Estimated by a model fitted to DFT

Calculations on a nearest-neighbor pair of a Na interstitial and substitutional Se on the Si sublattice in silicon with surrogate HSE06 yield a binding energy of the neutral pair of 0.57 eV.

Calculations on a complex of a Mg substitutional on Ga and interstitial vanadium in monoclinic gallium sesquioxide with ML-predicted HSE06 yield a pairing energy (Mg(Ga)^{-} + vanadium(i)^{3+} -> (Mg(Ga)–vanadium(i))^{2+}, positive = bound) of 1.59 eV.